- Ba2Ni in C2/m: ML-r2SCAN+rVV10 reflectance (633 nm) 48.0 %
- Pt2GaO3 in P-3m1: ML-r2SCAN+rVV10 reflectance (633 nm) 40.6 %